Estimates for ideal, clean interfaces

estimated r²SCAN+rVV10 gives trigonal MgBr2(0001) covered by bcc Nb(110) (remark: this method failed a lab check: work of separation) a work of separation of 0.31 J/m².
estimated r²SCAN+rVV10 predicts that hexagonal BaAgP(0001) covered by tetragonal FeGa3(111) has a work of separation of 1.28 J/m².
estimated r²SCAN+rVV10 gives monoclinic ScTaO4(110) covered by cubic HoTl(110) (remark: this method failed a lab check: work of separation) a work of separation of 1.85 J/m².
estimated r²SCAN+rVV10 predicts that the interface between Ga(010) and Co-terminated FeSi-type CoSi(111) (remark: this method has passed no lab check, and failed one on pairs that react) has a work of separation of 2.48 J/m².
estimated r²SCAN+rVV10 gives orthorhombic AlGaN2(100) [wurtzite (11-20)] covered by cubic LaRh2(110) (remark: this method failed a lab check: work of separation) a work of separation of 2.15 J/m².
estimated r²SCAN+rVV10 predicts that rhombohedral Bi(0001) covered by cubic HfW2(111) has a work of separation of 2.64 J/m².
estimated r²SCAN+rVV10 predicts that Pm-3m YPt3(100) on P42/mnm IrO2(100) has a work of separation of 3.2 J/m².
estimated r²SCAN+rVV10 predicts that orthorhombic BaAg2(011) covered by hexagonal Pt2B(0001) has a work of separation of 2.3 J/m².
estimated r²SCAN+rVV10 predicts that hexagonal Mg(10-10) covered by cubic ScB12(111) has a work of separation of 3.95 J/m².
estimated r²SCAN+rVV10 predicts that I4/mmm TiAl3(112) on P42/mnm MoO2(100) has a work of separation of 2.68 J/m².
estimated r²SCAN+rVV10 predicts that F-43m TiCoSb(100) on I-42m Cu2CdSnS4(001) has a work of separation of 2.01 J/m².
estimated r²SCAN+rVV10 gives tetragonal AgInSe2(103) covered by NaCl-type HoS(100) (remark: this method failed a lab check: work of separation) a work of separation of 1.07 J/m².